Estimates, from a fitted model

For each compound: ML-estimated band-gap energy [eV]; ML-estimated enthalpy of formation ΔH_f [eV per atom]; ML-estimated linear thermal expansion coefficient [10⁻⁶/K]
Cs2Sn0.98In0.02I5.95 | 1.3, -1.06, 39.0
K3Sc2P3O12 | 5.7, -3.02, 11.5
Nd3Au(SO)3 | 1.8, -2.50, 11.6
Al0.8Cu1.2Se2.01 | 2.0, -0.68, 9.3
BiPrSbO6 | 3.1, -2.17, 6.9
Pd0.75Pt0.25S2 (Pbca) | 0.65, -0.29, 4.6
Eu2YGaTe5 | 1.0, -1.43, 14.2
Ba2YbGaO5 | 3.8, -3.11, 10.0
Hg0.92Mg0.08Se | 0.59, -0.31, 5.6
BiAs2.4V0.6Pb3O12 | 3.0, -1.55, 13.0
MgH8Br2O4 | 5.9, -1.25, 27.2
As3Ge2K | 1.0, -0.26, 19.8
SnTb4O7 | 3.5, -3.41, 8.9
Dy0.78VBi0.22O4 | 3.0, -2.89, 4.9
PdCl2O6 | 2.4, -0.19, 31.4
Ge0.05Si0.95O2 | 8.2, -3.08, 11.8